According to ML-r2SCAN+rVV10, a neutral H vacancy in Mo2H18O7F16 [P-1] (hydrogen-rich environment) has a formation energy of 2.18 eV.